KNiTeO<sub>6</sub> [P312, No. 149] by ML-r²SCAN → formation energy per atom -1.22 eV/atom
Fe2CrO6 [C2/c] by ML-r²SCAN → formation energy per atom -1.65 eV/atom
SrAg<sub>2</sub>SnAs [P-6m2, No. 187] by ML-r²SCAN+rVV10 → formation energy per atom -0.43 eV/atom
MgPt<sub>5</sub>Si [P4/mmm, No. 123] by ML-r²SCAN → formation energy per atom -0.68 eV/atom